Read every value below as a machine-learned estimate of what the stated method would give, not as a calculation or measurement. Some random noise has been added.

In the surrogate r2SCAN+rVV10 description of an overlayer of TiN(001) on PtSi(111) with 0.20 ML of Cr at the buried interface (remark: this method has passed no lab check, and failed one on pairs that react), the work of separation is 2.61 J/m^2.
Within the surrogate r²SCAN approximation, the interfacial work of separation (both surfaces relaxed, impurity retained by the one that binds it more strongly) for TiN(001) on Ni₂B(101) with H at 3.8 atoms per nm² between them (remark: not checked against measurements) takes the value 1.4 J/m^2.
Surrogate r²SCAN relaxed work of separation (impurity left on the energetically preferred surface) for Ce(111) on PtCoO₂(11-20) with C at 1.00 monolayer coverage trapped beneath the film (remark: not checked against measurements): about 1.5 J/m^2.
Here the relaxed separation energy per unit area for a film of Sn(100) on TiSi(001) with 8.5 atoms/nm² of Cl at the interface (remark: not checked against measurements) is given by surrogate r²SCAN as 0.0 J/m^2.
Note on HfN(110) coated with Nb(110), with Cr at an areal density of 4.6 nm^-2 at the boundary (remark: not checked against measurements): work of adhesion (energy per area to part the interface into relaxed surfaces, leaving the impurity where the energy is lower) with surrogate r²SCAN is 3.6 J/m^2.
If you need the work of separation for Ru(0001) deposited over 13.8 atoms/nm² of S on YVO₄(110) (remark: this method failed a lab check: a work of adhesion's change between two substrates), surrogate r2SCAN+rVV10 gives about 0.3 J/m^2.
Density functional theory with surrogate r2SCAN+rVV10 puts the relaxed work of adhesion for a film of Cu₃Au(111) on MgO(001) with S at 3.0 atoms per nm² at the interface (remark: this method failed a lab check: a work of adhesion's change between two substrates) at about 0.7 J/m^2.
This section concerns HfSiO₄(101) coated with Cu(001), with F at a dose of 1.1e15 cm^-2 at the boundary (remark: not checked against measurements), whose relaxed work of separation (impurity left on the energetically preferred surface) in surrogate r²SCAN is 1.12 J/m^2.
For an interface holding N at 0.86 monolayer coverage between Bi(0001) and W-terminated WC(0001) (remark: this method has passed no lab check, and failed one on pairs that react), the work of separation (relaxed separated slabs minus the joined interface, per unit area, with the impurity on its preferred side) expected from surrogate r2SCAN+rVV10 is 0.9 J/m^2.
Q: What is the surrogate r²SCAN relaxed film-substrate work of separation for an interface holding a sheet density of 1.0e15 H atoms per cm² between Au(111) and Nb-terminated NbB₂(0001) (remark: not checked against measurements)? A: about 1.4 J/m^2.
Using surrogate r2SCAN+rVV10, we find that the relaxed film-substrate work of separation for the NiAl(110)/MoC(10-10) junction incorporating 0.50 ML of H (remark: this method has passed no lab check, and failed one on pairs that react) is 1.39 J/m^2.
Result for Sn(100) deposited over S at 8.1 atoms per nm² on YF₃(010) (remark: not checked against measurements), surrogate r²SCAN level, separation energy per unit area (after relaxation, impurity kept on the side that minimizes the energy): about 0.0 J/m^2.
Note on the RuAl(110)/Re-terminated ReB₂(0001) junction incorporating O impurities at 2.9e14 cm⁻² (remark: not checked against measurements): work of adhesion (energy per area to part the interface into relaxed surfaces, leaving the impurity where the energy is lower) with surrogate r²SCAN is 3.5 J/m^2.
Estimated relaxed work of adhesion for the Nb(110)/CaF₂(111) boundary decorated with 12.6 H atoms per square nanometre (remark: this method failed a lab check: a work of adhesion's change between two substrates) (surrogate r2SCAN+rVV10): 0.41 J/m^2.
